Surrogate-model predictions for known or invented materials (not simulated directly)

ML-r2SCAN and r2SCAN+rVV10 predicts that Na3InS3 (I-4) has an electronic zero-frequency reflectivity R(0) of 0.10.

ML-r2SCAN meta-GGA predicts that Hf4NbRu5 (P4/mmm) has a reflectivity at 650 nm of 52 %.